These calculated values have been blurred a little, so none is exact.

For the relative energy of the most stable configuration found at 4.67 Å separation (q = 0, closest pair set to zero) for a N_O-Sb_Sn pair in rutile SnO₂, the approximate r2SCAN value is about 0.16 eV.
The approximate r2SCAN relative energy of the most stable configuration found at 3.22 Å separation (q = +1, closest pair set to zero) for a Zn_Al-Vac_O pair in alpha-Al₂O₃ is 0.76 eV.
Going by approximate r2SCAN, the relative energy of the most stable configuration found at 4.21 Å separation (q = +2, closest pair set to zero) for a Sc_Mg-Sc_Mg pair in MgO should be -0.2 eV.
Checked the approximate r2SCAN relative energy of the most stable configuration found at 2.52 Å separation (q = +2, closest pair set to zero) for S on C's site next to Sn on C's site in C (Fd-3m) and got -1.3 eV.
The approximate r2SCAN prediction for the relative energy of the most stable configuration found at 4.65 Å separation (q = +1, closest pair set to zero) of a Mg_Sc-Vac_O pair in cubic Sc₂O₃ (No. 206) is 0.78 eV.
The value we adopt for the approximate r2SCAN relative energy of the most stable configuration found at 4.42 Å separation (q = -2, closest pair set to zero) of a La_Hf-N_O pair in ferroelectric orthorhombic HfO₂ is about -0.45 eV.
Going by approximate r2SCAN, the relative energy of the most stable configuration found at 3.83 Å separation (q = +2, closest pair set to zero) for Mo on In's site next to N on O's site in bixbyite In2O3 (Ia-3) should be about 1.1 eV.
The relative energy of the most stable configuration found at 3.74 Å separation (q = -1, closest pair set to zero) for a Cd_Ga-P_N pair in GaN (remark: Cd_Ga–P_N can rearrange into a lower defect), according to approximate r2SCAN, is -0.49 eV.
The approximate r2SCAN relative energy of the most stable configuration found at 4.05 Å separation (q = -2, closest pair set to zero) for a Ga_Zr-N_O pair in monoclinic ZrO₂ (No. 14) is -0.03 eV.
Entry for F on N's site next to Sn on Ga's site in wurtzite GaN (P63mc): approximate r2SCAN relative energy of the most stable configuration found at 3.23 Å separation (q = +3, closest pair set to zero) = about -0.39 eV.
The approximate r2SCAN prediction for the relative energy of the most stable configuration found at 3.66 Å separation (q = -3, closest pair set to zero) of a C_O-N_O pair in monoclinic ZrO₂ (No. 14) (remark: a level of C_O–N_O may be missing) is -0.1 eV.
Applied to a Be_C-Si_C pair in diamond (C), approximate r2SCAN gives the relative energy of the most stable configuration found at 3.56 Å separation (q = -2, closest pair set to zero) as about -2.17 eV.
We consider a C_N-Mg_Si pair in β-Si₃N₄ (remark: C_N–Mg_Si can rearrange into a lower defect), for which the approximate r2SCAN relative energy of the most stable configuration found at 3.11 Å separation (q = -3, closest pair set to zero) is -1.3 eV.
The relative energy of the most stable configuration found at 4.94 Å separation (q = +1, closest pair set to zero) obtained with approximate r2SCAN for F on O's site next to Zr on Hf's site in HfO2 (Pca21) is about 0.27 eV.
For reference, the approximate r2SCAN relative energy of the most stable configuration found at 3.64 Å separation (q = +2, closest pair set to zero) for F on O's site next to Hf on Ga's site in β-Ga2O3 (C2/m) is -0.01 eV.
Property: relative energy of the most stable configuration found at 3.56 Å separation (q = -2, closest pair set to zero); system: Be on C's site next to Si on C's site in C (Fd-3m); approximate r2SCAN value: about -2.0 eV.
